Surrogate-model predictions

YSi(010) [Cmcm]/W$_2$C(010) [Pbcn] interface | ML-predicted r²SCAN+rVV10 | separation work 2.97 J m-2
Ce(001) on top of ε-TaN-structured TaN(10$\bar{1}$1) | ML-predicted r²SCAN+rVV10 (remark: this method has passed no lab check, and failed one on pairs that react) | ideal work of separation (W$_{sep}$) 3.29 J m-2